Estimates, from a fitted model

ML-estimated thermal conductivity [W/(m K)]
ZnSnSb1.79As0.21 | 2.14
MgO6Si2Sr | 4.24
Er2Bi2Sm2Si6O21 | 1.77
LiY0.2Lu0.8F4 | 3.81
Ga2Se | 13.6
BeAl3GeP5 | 22.0
Cu4Si3O10 | 5.2
Sn2Y2S5 | 1.16